Surrogate-model predictions

formula; case; method; remark; result
theta-aluminum oxide; F on the O site adjacent to Co at an interstitial site; surrogate HSE06; shallow levels aren't counted; acceptor level (0/-1) above E_v 6.27 eV
beta-gallium(III) oxide; Lu on the Ga site adjacent to Mo on the Ga site; surrogate HSE06; -; complex binding energy for (Lu_Ga-Mo_Ga)^+3 from Lu_Ga^0 + Mo_Ga^+3 (positive = bound) 0 eV